Machine-learning estimates for real and hypothetical materials.

## Ni2Ge3O8 (P4332), neutral O vacancy, O-rich
ML-r²SCAN results
unrelaxed defect formation energy: 5.01 eV

## monoclinic CuO3Ru (C2/m, monoclinic), neutral Cu vacancy (VCu), in the copper-rich limit
ML-r²SCAN results
unrelaxed defect formation energy: 2.42 eV

## rhombohedral Ni3P12W (R-3, rhombohedral), neutral Ni vacancy (VNi), in the nickel-rich limit
ML-r²SCAN results
unrelaxed defect formation energy: 3.07 eV

## monoclinic As2S9 (C2/c, monoclinic), neutral As vacancy (VAs), in the arsenic-rich limit
ML-r2SCAN+rVV10 results
unrelaxed defect formation energy: 3.59 eV